Estimates, from a fitted model

Columns: ML-estimated electronic permittivity; ML-estimated bulk modulus K [gigapascals]; ML-estimated Debye temperature [K]; ML-estimated band gap [electronvolts]
V$_{2}$Ca$_{2}$H$_{4}$O$_{9}$: 3.5 56 430 3.34
Gd$_{2}$CaI$_{6}$Cl$_{2}$: 4.1 19 140 3.75
RbCs$_{6}$Te$_{3}$Br$_{19}$: 4.2 13 120 2.21
Cu$_{3}$ZnTi$_{4}$O$_{12}$: 6.1 200 570 1.84
SeS$_{3}$: 5.5 11 170 2.26
Na$_{2}$MgHfS$_{4}$ (C2/c, monoclinic): 5.1 51 330 3.26
BiSr$_{2}$O$_{4}$: 5.3 110 350 0.98
AgAlLa$_{2}$Yb$_{2}$S$_{8}$: 6.0 67 270 2.01
LuBr$_{3}$: 3.4 18 140 5.25
PbBa$_{3}$S$_{4}$: 6.3 45 210 2.28
Sn$_{2}$In$_{6}$S$_{11}$: 8 44 240 1.69
Pr$_{15}$YO$_{24}$: 4.2 130 360 4.39
Cs$_{2}$ICl: 2.9 15 140 6.64
CuIn$_{2}$S$_{4}$: 7.8 69 250 1.09
Lu2Te2O7: 4.2 80 290 3.65
MoF$_{4}$: 2.7 29 310 2.31
GaRb$_{3}$S$_{3}$: 3.5 21 180 3.53
GeB$_{4}$S$_{7}$: 6.3 41 400 2.98
SmK$_{3}$Br$_{6}$: 2.7 13 140 4.80
In2SbP: 12 58 240 0.58
Hg$_{0.85}$Cd$_{0.15}$Se: 11 54 150 0.55
Tl0.76Sn0.24Te: 14 19 120 0.39
Ba$_{0.41}$Cd$_{0.59}$S: 5.5 49 240 2.73
RuNdO$_{3}$: 7.3 180 410 0.36